Predictions of a model fitted to DFT for possibly hypothetical materials (not simulated directly).

Calculations on RuGa on GaAs(110) with ML-r2SCAN yield an interface energy E_int of 0.88 J/m². With ML-r2SCAN+U, we obtain for CoO5Sr2Y (space group Pnma) (remark: without LO-TO splitting) a maximum zone-center phonon frequency (no LO-TO splitting) of 680 1/cm. Calculations on S2Si(110) surface (space group Ibam) (from the bulk band edges) with ML-r2SCAN+rVV10 yield an IP of 6.38 eV. Calculations on Mo2O6Sr (space group P-1) with ML-r2SCAN yield a predicted E_gap of 0.48 eV. With ML-r2SCAN+rVV10 with HSE06 band edges, we obtain for Zr(10-11) (P63/mmc) on Ga2AsP(001) (P-4m2) [zincblende (100)] (remark: this method failed a lab check) an n-type Schottky barrier of 1.02 eV. With ML-r2SCAN, we obtain for Au2Ca2Ga2Y (space group I-42m) an E_form of -0.74 eV/atom. Calculations on YPt3 on c-BN(001) with ML-r2SCAN yield an interface energy E_int of 3.63 J/m². With ML-r2SCAN+rVV10 with HSE06 band edges, we obtain for Fd-3m Bi2Ir2O7(100) on R-3m RbSmS2(10-11), fit 2 (remark: this method failed a lab check; 4f levels left out) an n-type Schottky barrier of 1.26 eV. With ML-r2SCAN, we obtain for Al3Au6Be9Fe5La (space group Pmmm) an E_form of -0.26 eV/atom. Calculations on Cs2BaFeI5F (space group Cm) with ML-r2SCAN+U+rVV10 and HSE06 yield an ε(0) of 7.6. With ML-r2SCAN+rVV10, we obtain for the BaF2(110)–Cu(111) interface (remark: this method failed a lab check) an interface separation energy of 0.38 J/m². With ML-r2SCAN, we obtain for CaGa2S4 (space group Fddd) a bulk modulus B_0 of 47.1 GPa. Calculations on PdSiSe3 (space group C2/m) with ML-r2SCAN+rVV10 yield a CBM effective mass of 0.43 m_e. With ML-r2SCAN, we obtain for Au2BaSb2 (space group Fddd) an E_form of -0.62 eV/atom. Calculations on Al2As4CdSn (space group I-42m) with ML-r2SCAN+rVV10 yield a bulk modulus B_0 of 67 GPa. With ML-r2SCAN, we obtain for PbZr on a-HfO2 (remark: a learned potential made the glass) a work per unit area to separate the interface without relaxation of 1.37 J/m². With ML-DD-RSH-CAM, we obtain for Li on Sr's site in BaSr3F8 (space group Pm-3m) (remark: further charges may be stable) a (−1/0) thermodynamic transition level above the valence band edge of 3.88 eV. Calculations on OsP6Ru5Ti6(110) surface (space group Amm2) with ML-r2SCAN yield a surface energy of 2.02 J/m². Calculations on a neutral In vacancy in Ba2In2Se5 (space group Pna21) (In-rich) with ML-r2SCAN yield an E_f of 3.32 eV. Calculations on Al(100) (Fm-3m) on KNbO3(010) (Amm2) with ML-r2SCAN+rVV10 with HSE06 band edges (remark: this method failed a lab check) yield an n-type Schottky barrier of -0.18 eV. With ML-r2SCAN, we obtain for the Rh–Mg exchange defect in Mg2Rh4Si4TiY2 (space group C2/m) (charge: 0) an E_f (close antisite pair) of 1.48 eV. Calculations on a Na0.5K0.5NbO3/BaSnO3 heterostructure, coherently strained to (001)-oriented SrZr0.25Ti0.75O3 with an ML model of a dielectric-dependent hybrid + spin-orbit coupling (remark: this method failed a lab check) yield a barrier height for electrons going from the first layer to the second layer of 0.10 eV. With ML-r2SCAN+rVV10, we obtain for AsS3Sc(013) surface (space group Pnma) (from the bulk band edges) an IP of 5.84 eV. With ML-PBEsol, we obtain for Ag15Sc2Sr2(0001) surface (space group R-3m) a surface energy of 0.92 J/m². Calculations on Sr3Y (space group Pmmm) with ML-r2SCAN yield a bulk modulus B_0 of 15.1 GPa. With ML-r2SCAN, we obtain for Lu on a-Al2O3 (remark: a learned potential made the glass) a work per unit area to separate the interface without relaxation of 4.58 J/m². Calculations on GeMgS2 (space group Cc) (for T = 300 K) with ML-r2SCAN+rVV10 yield an isotopically pure lattice thermal conductivity of 3.7 W m-1 K-1. With ML-r2SCAN, we obtain for Au2Cu2Ni3PtZr6 (space group Pm) a predicted E_gap of 0.00 eV. Calculations on MnN27Sc18Y8(310) surface (space group C2/m) with ML-r2SCAN yield a surface energy of 1.34 J/m². Calculations on Ge2Hf3O12Si (space group P-1) with an ML model of an optimally tuned hybrid with spin-orbit coupling yield a predicted E_gap of 7.11 eV. With ML-revTPSS, we obtain for TiCuSiSb (space group P4/nmm) an E_form of -0.36 eV/atom. With ML-r2SCAN, we obtain for CeInPt(11-21) surface (space group P-62m) an adsorption energy of CO calculated with the r²SCAN functional of -1.49 eV.